Surrogate-model predictions

Q: What does estimated HSE06 give for interstitial Mg (Mgᵢ) diffusion in zinc-blende ZnTe [#216] (+2 charge state)?
A: The migration barrier is 0.75 eV.

Task: estimate the surrogate HSE06 result for the Ca-P pair (CaLa–PO) in hexagonal lanthanum oxide (remark: shallow levels aren't counted).
Answer: (-/2-) level relative to the valence band maximum 2.97 eV

Q: What does ML-HSE06 give for the vacancy-Mn pair (Vac_O–Mnᵢ) in monoclinic zirconia (remark: shallow levels aren't counted)?
A: The (5+/4+) level relative to the valence band maximum is 1.55 eV.

Q: What does ML-HSE06 give for Se on As's site next to interstitial Cl in zinc-blende GaAs [F-43m]?
A: The binding energy of the complex ((Se_As-Clᵢ)[2+] formed from Se_As[+] + Clᵢ[+], energy cost of separating the pair) is -0.15 eV.

Q: What does ML-HSE06 give for Se migration by the vacancy mechanism in HfO2 [P21/c] (monoclinic, on O's site, paired with a vacancy of O, charge +2)?
A: The migration barrier is 2.7 eV.

Task: estimate the estimated r2SCAN result for interstitial Ge (Geᵢ) diffusion in zinc-blende cadmium telluride [#216] (+1 charge state).
Answer: migration barrier 0.65 eV

Task: estimate the ML-estimated r2SCAN result for the Se–vacancy pair moving on the O sublattice in wurtzite zinc oxide [#186] (neutral).
Answer: migration barrier 2.82 eV

Task: estimate the surrogate HSE06 result for the Nb-vacancy pair (NbSi–VO) in alpha-quartz silica [#154] (remark: shallow levels aren't counted).
Answer: acceptor ionization energy (0/-) 6.04 eV

Task: estimate the ML-estimated r2SCAN result for interstitial Sc (Scᵢ) diffusion in diamond-cubic carbon [#227] (+1 charge state).
Answer: migration barrier 2.48 eV

Task: estimate the ML-estimated r2SCAN result for the Mg–vacancy pair moving on the C sublattice in 3C-silicon carbide [#216] (-1 charge state).
Answer: migration barrier 4.86 eV

Q: What does ML-estimated HSE06 give for Ca on Al's site next to Mn on Al's site in wurtzite AlN [P63mc] (remark: shallow levels aren't counted)?
A: The (0/-) level's depth below the conduction band minimum is 3.74 eV.

Q: What does ML-estimated HSE06 give for the Be-P pair (BeGa–PO) in β-gallium oxide (remark: shallow levels aren't counted)?
A: The (4+/2+) level relative to the valence band maximum is 1.99 eV.

Q: What does estimated r2SCAN give for interstitial Sr (Srᵢ) diffusion in β-silicon nitride [#176] (+2 charge state)?
A: The migration barrier is 0.19 eV.

Q: What does ML-HSE06 give for the Fe-Te pair (FeAl–TeO) in alpha-alumina [#167]?
A: The binding energy of the complex (EF at midgap, energy cost of separating the pair) is 0.9 eV.

Task: estimate the ML-HSE06 result for the complex formed by a N substitutional and a vanadium substitutional in diamond cubic silicon [#227].
Answer: binding energy of the complex ((N_Si-vanadium_Si)[-] formed from N_Si[-] + vanadium_Si[0], energy cost of separating the pair) 1.59 eV

Task: estimate the ML-HSE06 result for the I-Si pair (I_Ge–Siᵢ) in zinc-blende Si₀.₅Ge₀.₅ (ordered mixed crystal).
Answer: binding energy of the complex ((I_Ge-Siᵢ)[-] formed from I_Ge[-] + Siᵢ[0], energy cost of separating the pair) 1.37 eV

Task: estimate the ML-estimated HSE06 result for the C-La pair (CZn–LaZn) in zinc-blende ZnS [#216].
Answer: binding energy of the complex (neutral defects, energy cost of separating the pair) 1.56 eV

Q: What does ML-estimated HSE06 give for the Cl-Mn pair (Cl_O–Mnᵢ) in cubic indium oxide?
A: The binding energy of the complex ((Cl_O-Mnᵢ)[4+] formed from Cl_O[+] + Mnᵢ[3+], energy cost of separating the pair) is -1.24 eV.

Q: What does ML-estimated HSE06 give for the In-Sc pair (InZn–ScZn) in zinc-blende ZnSe?
A: The binding energy of the complex (neutral defects, energy cost of separating the pair) is -0.24 eV.

Task: estimate the surrogate HSE06 result for Fe on Sc's site next to interstitial N in cubic Sc2O3 [Ia-3] (remark: shallow levels aren't counted).
Answer: (0/-) level's depth below the conduction band minimum 2.84 eV

Task: estimate the estimated HSE06 result for La on Mg's site next to Sc on Mg's site in MgO [Fm-3m] (remark: shallow levels aren't counted).
Answer: (+/0) level relative to the valence band maximum 6.09 eV

Task: estimate the ML-r2SCAN result for interstitial Ag (Agᵢ) diffusion in bulk 2H-molybdenum disulfide [#194] (+2 charge state).
Answer: migration barrier 0.73 eV

Task: estimate the surrogate HSE06 result for the O-vacancy pair (OSi–VZr) in ZrSiO₄ (zirconium silicate) [#141] (remark: shallow levels aren't counted).
Answer: (3-/4-) level relative to the valence band maximum 3.49 eV

Q: What does ML-predicted HSE06 give for the N-F pair (N_P–Fᵢ) in zinc-blende gallium phosphide [#216]?
A: The binding energy of the complex (EF at the VBM, energy cost of separating the pair) is 0.59 eV.

Q: What does ML-HSE06 give for the Be-C pair (Beᵢ–Cᵢ) in CaF₂ (calcium fluoride) [#225] (remark: shallow levels aren't counted)?
A: The (2+/+) level relative to the valence band maximum is 4.53 eV.

Q: What does ML-predicted HSE06 give for the Sn-Zr pair (SnGa–ZrGa) in hexagonal gallium nitride?
A: The binding energy of the complex ((Sn_Ga-Zr_Ga)[+] formed from Sn_Ga[+] + Zr_Ga[+] + e⁻, energy cost of separating the pair) is -0.31 eV.

Task: estimate the ML-HSE06 result for the Al-Si pair (AlIn–SiO) in InGaZnO₄ (IGZO) [#10] (ordered mixed crystal) (remark: shallow levels aren't counted).
Answer: acceptor ionization energy (0/-) 2.6 eV

Task: estimate the surrogate HSE06 result for the Ag-vacancy pair (AgSi–VN) in sinoite (disilicon dinitride oxide) (remark: shallow levels aren't counted).
Answer: (-/2-) level relative to the valence band maximum 2.82 eV

Q: What does ML-HSE06 give for the Fe-N pair (FeBe–NO) in wurtzite beryllium oxide?
A: The binding energy of the complex ((Fe_Be-N_O)[+] formed from Fe_Be[+] + N_O[0], energy cost of separating the pair) is 1.38 eV.

Task: estimate the ML-predicted HSE06 result for the Mo-Sn pair (MoTi–SnTi) in tetragonal strontium titanate [#140].
Answer: binding energy of the complex (neutral defects, energy cost of separating the pair) -0.13 eV

Q: What does ML-predicted HSE06 give for interstitial Au (Auᵢ) diffusion in diamond-cubic germanium [#227] (-1 charge state)?
A: The migration barrier is 0.61 eV.

Task: estimate the ML-predicted r2SCAN result for the Ge–vacancy pair moving on the Ti sublattice in rock-salt titanium carbide [#225].
Answer: migration barrier 4.87 eV